Estimates for ideal, clean interfaces

We ran ML-estimated r2SCAN+rVV10 on Pnma GdGaO3(100) on R-3 ZnTiO3(10-14) and found that its work of separation is 2.26 J/m^2. We ran ML-estimated r2SCAN+rVV10 on a film of fcc Cu(111) on antifluorite Rh₂P(110) and found that its work of separation is 2.91 J/m^2. We ran ML-estimated r2SCAN+rVV10 on Ba(110) on Si-ended W5Si3(110) (W5Si3 structure) (remark: this method has passed no lab check, and failed one on pairs that react) and found that its work of separation is 1.93 J/m^2. We ran ML-estimated r2SCAN+rVV10 on Fm-3m HoTe(100) on P4/mmm FePt(001) and found that its work of separation is 2.46 J/m^2. We ran ML-estimated r2SCAN+rVV10 on a film of hexagonal ZrB₂(10-11) on trigonal MgAl₂C₂(0001) (remark: this method failed a lab check: work of separation) and found that its work of separation is 2.27 J/m^2. When P63/mmc Pt2B(0001) on Pm-3n Nb3Sn(110) is calculated with ML-estimated r2SCAN+rVV10, the work of separation is 4.69 J/m^2. We ran ML-estimated r2SCAN+rVV10 on Pm-3m TiTc(110) on P63/mmc Ru(10-11) and found that its work of separation is 5.68 J/m^2. When Pnma Ni2Ge(101) on I4/m Nb5Se4(110) is calculated with ML-estimated r2SCAN+rVV10, the work of separation is 1.91 J/m^2.